Rough figures, taken from calculations and perturbed at random.

Based on approximate r2SCAN, the transition level above valence band (0/-1) for Al on Si's site next to a vacancy of O in ZrSiO4 (I41/amd) is estimated at 2.8 eV.
Within approximate HSE06, the transition level above valence band (+1/0) for the zinc-zirconium pair (Zn(Ga)–Zr(Ga)) in beta-gallium oxide comes to 0.66 eV.
Applied to the zinc-vacancy pair (Zn(Ga)–V(Ga)) in zinc-blende gallium antimonide (remark: the host may rearrange around Zn_Ga–v_Ga(0)), approximate HSE06 gives the transition level above valence band (0/-2) as about -0.48 eV.
Applied to the fluorine-vacancy pair (F(O)–V(O)) in A-lanthanum oxide, approximate HSE06 gives the transition level above valence band (-1/-2) as about 5.19 eV.
The entry for C vacancy in 4H-SiC (P63mc) records the approximate HSE06 transition level above valence band (+2/+1) as 1.1 eV.
